Predictions of a model fitted to DFT for possibly hypothetical materials (not simulated directly):

## cubic ScZr7C8(110) (space group Fm-3m)
ML-DFT-r2SCAN results
electron work function: 3.79 eV

## rhombohedral LiKGe(0001) (space group R-3m)
ML-DFT-r2SCAN results
electron work function: 1.71 eV

## tetragonal LiEr3In4(103) (space group P4/mmm)
ML-DFT-r2SCAN results
electron work function: 3.70 eV

## TaNb15Al9Ni2 (space group I4mm), (103) surface
ML-DFT-r2SCAN results
electron work function: 4.05 eV